Machine-learning estimates for real and hypothetical materials

ML-r2SCAN+rVV10 run on orthorhombic Mg2SiO4(100) on cubic MgPd(110) finished: closest atomic contact across the interface = 2.09 Å
ML-r2SCAN+rVV10 run on cubic LaAlO3(110) on CsCl-type YbPd(111) finished: closest atomic contact across the interface = 2.18 Å
ML-r2SCAN+rVV10 run on tetragonal MoO2(100) on orthorhombic YGe(001) finished: closest atomic contact across the interface = 2.09 Å
ML-r2SCAN+rVV10 run on tetragonal Ga2AsP(001) [zincblende (100)] on cubic PbTe(100) finished: closest atomic contact across the interface = 2.69 Å
ML-r2SCAN+rVV10 run on orthorhombic RuP2(010) on monoclinic Y2SiO5(20-1) finished: closest atomic contact across the interface = 1.65 Å
ML-r2SCAN+rVV10 run on triclinic HfZrO4(101) [baddeleyite (-101)] on tetragonal SnO2(100) finished: closest atomic contact across the interface = 1.99 Å
ML-r2SCAN+rVV10 run on cubic YPt3(111) on α-Ti3AlC2(0001) finished: closest atomic contact across the interface = 2.58 Å
ML-r2SCAN+rVV10 run on orthorhombic Ag3PS4(010) on tetragonal Cu2ZnSiTe4(110) finished: closest atomic contact across the interface = 2.22 Å
ML-r2SCAN+rVV10 run on cubic BP(110) on cubic GaP(110) finished: closest atomic contact across the interface = 1.99 Å
ML-r2SCAN+rVV10 run on fcc Al(110) on triclinic HfZrO4(001) [baddeleyite (001)], lattice match 2 finished: closest atomic contact across the interface = 1.79 Å
ML-r2SCAN+rVV10 run on hexagonal WB2(0001) on trigonal CaI2(0001) finished: closest atomic contact across the interface = 3.03 Å
ML-r2SCAN+rVV10 run on cubic TiC(100) on cubic CuI(110) finished: closest atomic contact across the interface = 1.91 Å
ML-r2SCAN+rVV10 run on hcp Os(0001) on hexagonal Ta2GaC(0001) finished: closest atomic contact across the interface = 2.61 Å
ML-r2SCAN+rVV10 run on P42/mnm TaO2(100) on I41/amd HfSiO4(101) finished: closest atomic contact across the interface = 1.97 Å
ML-r2SCAN+rVV10 run on α-Nd2S3(101) on cubic ZrO2(111), lattice match 2 finished: closest atomic contact across the interface = 2.34 Å
ML-r2SCAN+rVV10 run on B2 HoRh(110) on trigonal Si3N4(10-10) finished: closest atomic contact across the interface = 2.15 Å
ML-r2SCAN+rVV10 run on fluorite CaF2(111) on rhombohedral Ga2O3(0001) finished: closest atomic contact across the interface = 1.93 Å
ML-r2SCAN+rVV10 run on tetragonal Hf3Ge2(110) on triclinic Te3SeO8(001) finished: closest atomic contact across the interface = 1.94 Å
ML-r2SCAN+rVV10 run on cubic LaSe(100) on rock-salt PaN(100) finished: closest atomic contact across the interface = 2.72 Å
ML-r2SCAN+rVV10 run on TiSi2(001) [Fddd] on tetragonal Ba2PbO4(001) finished: closest atomic contact across the interface = 1.66 Å
ML-r2SCAN+rVV10 run on orthorhombic Sb2Se3(100) on cubic LaS(100) finished: closest atomic contact across the interface = 2.96 Å
ML-r2SCAN+rVV10 run on tetragonal Co2B(101) on CaCu5-type YCo5(0001) finished: closest atomic contact across the interface = 2.15 Å
ML-r2SCAN+rVV10 run on tetragonal CoPt(101) on D022 NbGa3(001), lattice match 2 finished: closest atomic contact across the interface = 2.53 Å
ML-r2SCAN+rVV10 run on trigonal ThCu2P2(0001) on cubic PbSe(100) finished: closest atomic contact across the interface = 2.52 Å
ML-r2SCAN+rVV10 run on cubic Co2MnSi(110) on Ag2GeS3(010) [Imm2] finished: closest atomic contact across the interface = 2.20 Å
ML-r2SCAN+rVV10 run on tetragonal V8N(210) on cubic PbS(110) finished: closest atomic contact across the interface = 2.26 Å
ML-r2SCAN+rVV10 run on I4/mcm Nb5Si3(110) on Fdd2 Ag2O3(010) finished: closest atomic contact across the interface = 1.78 Å
ML-r2SCAN+rVV10 run on cubic TiN(100) on L12 ThRh3(110), lattice match 3 finished: closest atomic contact across the interface = 2.06 Å
ML-r2SCAN+rVV10 run on cubic Xe(110) on hexagonal V2AlC(10-10) finished: closest atomic contact across the interface = 3.46 Å
ML-r2SCAN+rVV10 run on Pbcn AlTaO4(010) on P63/mcm Ti5Si3(10-10), fit 2 finished: closest atomic contact across the interface = 1.99 Å
ML-r2SCAN+rVV10 run on fcc Cu(111) on monoclinic Pt5Se4(001) finished: closest atomic contact across the interface = 2.39 Å
ML-r2SCAN+rVV10 run on cubic Co2MnSi(110) on hexagonal NbAu2(10-11) finished: closest atomic contact across the interface = 2.45 Å